These calculated values have been blurred a little, so none is exact

Within approximate HSE06 hybrid DFT, C on N's site next to interstitial H in wurtzite AlN (space group P63mc) (remark: C_N–H_i(+4) may not be converged) is found to have a (+4/+1) defect level above the top of the valence band of -0.24 eV.